compound, symmetry, functional, stiffness matrix element C11 [GPa]
SrPdCuGa5, Imm2, ML-r2SCAN, 124
monoclinic SrCaPb(VO4)2, P21/m, ML-r2SCAN, 97